Surrogate-model predictions

FeNi (001) deposited on CuAl₂ (110) was studied in surrogate r2SCAN+rVV10, where its W_sep equals 3.36 J m-2.

Within surrogate r2SCAN+rVV10, RuAl (110) deposited on Ti₃AlN (110) is found to have a W_sep of 4.74 J m-2.